# Surrogate-model predictions for possibly hypothetical materials (not simulated directly)

Calculations on a PtSn contact on Si(111) with ML-DFT (r2SCAN) yield an interface energy E_int of 0.3 J m⁻². Calculations on a RuO2 contact on AlGaN2(000-1) with ML-DFT (r2SCAN) yield an interface energy E_int of -2.4 J m⁻². With ML-DFT (r2SCAN), we obtain for a ZrGa2 contact on Ge(110) an interface energy E_int of 0.8 J m⁻². Calculations on a Zr3Si2 contact on Ge(100) with ML-DFT (r2SCAN) yield an interface energy E_int of 0.4 J m⁻². With ML-DFT (r2SCAN), we obtain for a NbRh contact on Ge(110) an interface energy E_int of 0.3 J m⁻². With ML-DFT (r2SCAN), we obtain for CaSi on GaSb(001) an interface energy E_int of -0.3 J m⁻². With ML-DFT (r2SCAN), we obtain for an YIr contact on Cd2SeTe(110) an interface energy E_int of -0.5 J m⁻². With ML-DFT (r2SCAN), we obtain for Ti3Rh5 on CdZnTe2(001) an interface energy E_int of 1.0 J m⁻². With ML-DFT (r2SCAN), we obtain for an YAg contact on diamond(100) an interface energy E_int of 2.7 J m⁻². Calculations on ScGe on c-BN(110) with ML-DFT (r2SCAN) yield an interface energy E_int of 2.3 J m⁻². Calculations on a Sc5Si3 contact on Si(111), with Ga segregated at the interface with ML-DFT (r2SCAN) yield an interface energy E_int of 0.6 J m⁻². Calculations on a PdH contact on N-terminated diamond(110) with ML-DFT (r2SCAN) yield an interface energy E_int of 4.4 J m⁻².